Zn6Cd2Ga3B9O26 (P6_3mc) by ML-HSE06 -> modulus of elasticity in shear 78 GPa
amorphous SiO2–SrO–Al2O3 (47.4 mol% SiO2, 37 mol% SrO, 15.6 mol% Al2O3) by an ML model of a learned potential -> mass density (ρ) 3.21 g/cc